formula; space group; system; functional; remark; transition level ε(0/-) measured from the VBM [eV]
Sr₆Li₂Ca₅O₁₂; P2₁/m; N_O center; ML-r²SCAN with HSE06 band edges; further charges may be stable; 2.44
HoSbO₄; I4₁/amd; Oᵢ center; ML-r²SCAN with HSE06 band edges; "further charges may be stable; 4f levels left out"; 2.64
InPS₄; I-4; As_S center; ML-HSE06; further charges may be stable; 1.90
GeS₂; P4₂/nmc; Ni_Ge center; ML-r²SCAN+rVV10 with HSE06 band edges; further charges may be stable; 0.95
NiSiTe₃; P-1; Sb_Te center; ML-r²SCAN+rVV10 with HSE06 band edges; further charges may be stable; 0.50
Cu₂MgSiTe₄; I-42m; B_Si center; ML-HSE06; further charges may be stable; 0.08
La3AlO6; Cmc21; C on O's site; ML-HSE06; further charges may be stable; 3.20
Ba₂MnAlS₅; Cmc2₁; v_S center; ML-r²SCAN+rVV10 with HSE06 band edges; further charges may be stable; 1.34
AlTaO₄; C2/m; Zr_Ta center; ML-DD-RSH-CAM; further charges may be stable; 2.31
RbLi₅Nb₆O₁₂; P-3; Ca_Rb center; ML-HSE06; further charges may be stable; 1.79
K2WO4; Pnnm; O vacancy; ML-r²SCAN with HSE06 band edges; further charges may be stable; 5.94
AgAlIn₂Se₄; I-42m; v_Ag center; ML-HSE06; further charges may be stable; 0.09
CaAl₂CO₂; P-3m1; Ti_Al center; ML-DD-RSH-CAM; further charges may be stable; 2.90
MgPdPt₂O₆; Cmmm; F_O center; ML-HSE06; further charges may be stable; 1.67
Cu₃NbSe₂S₂; Cmm2; Sb_S center; ML-HSE06; further charges may be stable; 1.00
CdIn₄As₄Se; R3m; As_Se center; ML-DD-RSH-CAM; further charges may be stable; 0.01